Estimates, from a fitted model

Keep in mind that the ML-estimated Debye characteristic temperature of Sr3ZnPdO6 is 350 kelvins.
Keep in mind that the ML-estimated Debye characteristic temperature of AgSb6 is 87 kelvins.
Keep in mind that the ML-estimated Debye characteristic temperature of Ba3SrTa2S9 is 240 kelvins.
Keep in mind that the ML-estimated Debye characteristic temperature of Cr0.99Fe0.01O2 is 710 kelvins.